Estimates, from a fitted model

For each compound: ML-estimated band gap [eV]; ML-estimated highest zone-centre phonon frequency [cm⁻¹]; ML-estimated energy of formation [eV/atom]; ML-estimated melting point T_m [kelvin]; ML-estimated total thermal conductivity [W/(cm K)]
Ba$_2$As$_{1.37}$Bi$_{0.63}$Se$_5$ is 1.23 260 -1.16 1149 0.0046
Ga$_4$Ag$_{0.2}$Cu$_{1.8}$Te$_7$ is 1.09 213 -0.38 1057 0.029
Ba$_{1.724}$H$_{1.2235}$F$_{1.2235}$Cl is 5.22 785 -2.64 1178 0.019
P$_2$Au is 1.04 485 -0.13 1115 0.027
Si$_4$P$_4$W$_{0.05}$Ru$_{0.95}$ is 1.83 522 -0.45 1598 0.10
CuP$_2$PtO$_8$ is 2.40 1176 -1.70 1167 0.049
cubic Rb$_{0.9}$Cs$_{0.1}$Cl (space group Fm-3m) is 8.16 134 -2.24 939 0.016
Si$_2$Ge$_3$As$_6$S$_{25}$ is 2.55 539 -0.30 724 0.019
DyBS3 is 2.75 834 -1.44 1391 0.018
DyH$_6$IO$_4$ is 4.46 3347 -1.54 765 0.013
Lu$_{0.4}$Nd$_{0.6}$VO$_4$ is 3.56 899 -3.14 1994 0.061
SrHf$_{0.92}$Ge$_{0.08}$O$_3$ is 5.99 808 -3.64 2769 0.041
CuKP$_2$Se$_8$ is 1.70 438 -0.33 721 0.010
Ta$_2$Si$_2$S$_7$ is 1.15 631 -1.01 1370 0.038
Cu$_6$SnSe$_8$W is 1.06 292 -0.35 1108 0.020
MgSi$_{0.25}$Sn$_{0.75}$AsP is 1.73 426 -0.42 1124 0.039
Li$_2$TeS$_{2.96}$O$_{0.04}$ is 2.00 406 -0.77 767 0.014
KSmTe$_2$O$_6$ is 3.61 758 -2.04 1242 0.012
La0.05Y1.95S3 is 2.73 349 -2.39 1868 0.020
C$_{0.7}$Si$_{0.3}$ is 2.98 1146 -0.08 2406 2.3
Fe$_2$Li$_2$BaSiS$_6$ is 1.76 566 -1.28 1307 0.012
Cs$_2$SnBr$_{0.3}$Cl$_{5.7}$ is 4.37 316 -1.79 793 0.0069
K2Al3AgSe6 is 2.76 421 -1.16 1105 0.0072
Gd$_{0.92}$Yb$_{0.08}$N is 1.34 412 -1.77 2509 0.055